Surrogate-model predictions

alpha-Al2O3, Zr–Li complex (Zr_{Al}–Li_{i})
functional: ML-estimated DFT-HSE06
binding energy of the complex (Zr_{Al}^0 + Li_{i}^+ ⇌ (Zr_{Al}–Li_{i})^+, positive if bound): 0.27 eV

2H-AlN, As–Ti complex (As_{Al}–Ti_{Al})
functional: estimated DFT-HSE06
binding energy of the complex (As_{Al}^0 + Ti_{Al}^- ⇌ (As_{Al}–Ti_{Al})^-, positive if bound): 0.79 eV

anatase (TiO2), Al–Re complex (Al_{Ti}–Re_{Ti})
functional: surrogate DFT-HSE06
binding energy of the complex (Al_{Ti}^0 + Re_{Ti}^3+ ⇌ (Al_{Ti}–Re_{Ti})^3+, positive if bound): 0.12 eV

zinc-blende InP (F-43m), Ta on In's site next to interstitial O
functional: ML-estimated DFT-HSE06
binding energy of the complex (Ta_{In}^2+ + O_{i}^0 ⇌ (Ta_{In}–O_{i})^2+, positive if bound): 0.3 eV